Neural-network predictions for materials that may not exist (not calculations)

* Ge3Mg2Mn (Cmmm, orthorhombic), (001) slab: ML-DFT (r2SCAN) energy of chlorine adsorption with the regularized-restored SCAN (r²SCAN) functional -1.7 eV
* Cu3Nb4O14 (P21/c, monoclinic), (010) slab: an ML model of the study of adsorption in HSE06+D4 (starting from r2SCAN's structures) ΔE_H* (HSE06+D4) -2.5 eV